perovskite ErLaO3(100) surface, from the bulk band edges
functional: ML-r²SCAN
remark: 4f levels left out
ionisation energy: 5.75 eV

SrCdSe2 [P3m1]
functional: ML-r²SCAN
E_f: -1.46 eV atom⁻¹

CdO(100)/GeAsSe(001) heterojunction
functional: ML-r2SCAN+rVV10 with HSE06 band edges
valence-band edge of CdO above that of GeAsSe: 0.53 eV

amorphous SiO2/HfO2 stack with an oxide layer whose cations are 50% gadolinium and 50% samarium
functional: ML-r²SCAN
remark: a learned potential made the glass; this method failed a lab check; the HfO2 is largely crystalline
Vt shift: -0.475 V

Li5Pt2 [C2/m], neutral platinum vacancy, Pt-rich
functional: ML-r²SCAN
formation enthalpy: 1.99 eV

MoW3C4(10-10) surface [P-6m2]
functional: ML-r²SCAN
work function φ: 5.06 eV

KNbO3/BaZrO3 heterojunction, (001) orientation, at the in-plane lattice constant of Ba0.5Ca0.5Zr0.25Hf0.75O3
functional: an ML model of a dielectric-dependent hybrid+SOC
remark: this method failed a lab check
valence-band edge of KNbO3 above that of BaZrO3: 0.58 eV

PdSr4Ge3 [Pmm2], neutral germanium vacancy, Ge-rich
functional: ML-r²SCAN
formation enthalpy: 1.77 eV

AlPt3Pd12 [P4/mmm]
functional: ML-r²SCAN
E_f: -0.17 eV atom⁻¹

YbAu2Si2 [I4/mmm]
functional: ML-r²SCAN
ωp: 4.77 eV

Pa2CuAu3 [Fmmm]
functional: ML-r²SCAN
E_f: -0.40 eV atom⁻¹

Ni4Y3Ge6(10-2) surface [P2_1/m]
functional: ML-r²SCAN
surface energy γ: 1.32 J/m^2

Mg solute in W at 650 K
functional: ML-r²SCAN
grain boundary segregation free energy: -0.76 eV

Ag9Mn2F38 [P2_1]
functional: ML-r2SCAN+U
me*: 5.2 m_e

Al3RhZr2(0001) surface [R-3m]
functional: ML-RPBE
DFT (RPBE) adsorption energy for N*: -1.55 eV

N3SO2F [P2_12_12_1]
functional: ML-r²SCAN
hole effective mass mp*: 11.0 m_e